Learned estimates of DFT results for possibly hypothetical materials (not simulated directly).

We ran ML-r2SCAN with HSE06 band edges on Hf on the O site (HfO) in Hf2SiO6 [#149] (remark: further charges may be stable) and found that its transition level above valence band (0/-1) is 5.04 eV.

When a N self-interstitial (N_{i}) in α-trimagnesium dinitride is calculated with ML-r2SCAN with HSE06 band edges (remark: further charges may be stable), the transition level above valence band (0/-1) is 2.24 eV.

We ran ML-r2SCAN with HSE06 band edges on vanadium substituting for In in Ca3In2Si3O12 garnet (remark: further charges may be stable) and found that its transition level above valence band (0/-1) is 4.85 eV.

We ran ML-DD-RSH-CAM on an O monovacancy (VO) in Zn2Pt3O8 [#166] (remark: further charges may be stable) and found that its transition level above valence band (0/-1) is 2.46 eV.

When Fe substituting for Zn (FeZn) in CaZn3Sn4O12 [#204] is calculated with ML-HSE (remark: further charges may be stable), the transition level above valence band (0/-1) is 3.82 eV.

When Ti on Nb's site in KNaLaNbO5 [P4/nmm] is calculated with ML-r2SCAN with HSE06 band edges (remark: further charges may be stable), the transition level above valence band (0/-1) is 1.31 eV.

We ran ML-r2SCAN+rVV10 with HSE06 band edges on Sb substituting for Se (SbSe) in Sr2GaAlSe5 [#36] (remark: further charges may be stable) and found that its transition level above valence band (0/-1) is 1.31 eV.

We ran ML-r²SCAN on W vacancy in WSe2 [Iba2] (remark: further charges may be stable) and found that its transition level above valence band (0/-1) is 0.50 eV.

We ran ML-r2SCAN with HSE06 band edges on Li substituting for Ca (LiCa) in SrCa2O3 [#164] (remark: further charges may be stable) and found that its transition level above valence band (0/-1) is 0.99 eV.

When an O monovacancy (VO) in Ba3AuO4 [#139] is calculated with ML-HSE (remark: further charges may be stable), the transition level above valence band (0/-1) is 1.67 eV.

When Nb substituting for W (NbW) in ordered WSe0.5S1.5 [#6] is calculated with ML-r2SCAN+rVV10 with HSE06 band edges (remark: further charges may be stable), the transition level above valence band (0/-1) is 0.06 eV.

When Sb on Se's site in Li9Ge2As2P3Se14 [P-3m1] is calculated with ML-r2SCAN with HSE06 band edges (remark: further charges may be stable), the transition level above valence band (0/-1) is 0.73 eV.

When Mg substituting for In (MgIn) in ScInS3 [#36] is calculated with ML-r2SCAN+rVV10 with HSE06 band edges (remark: further charges may be stable), the transition level above valence band (0/-1) is 0.21 eV.

We ran ML-HSE on Mg on the In site (MgIn) in MgIn2SnP4 [#121] (remark: further charges may be stable) and found that its transition level above valence band (0/-1) is 0.05 eV.

We ran ML-r2SCAN with HSE06 band edges on Nb substituting for Zr (NbZr) in NaCuZrS3 [#63] (remark: further charges may be stable) and found that its transition level above valence band (0/-1) is 1.21 eV.

We ran ML-HSE on a Si self-interstitial (Si_{i}) in magnesium silicon nitride [#33] (remark: further charges may be stable) and found that its transition level above valence band (0/-1) is 3.87 eV.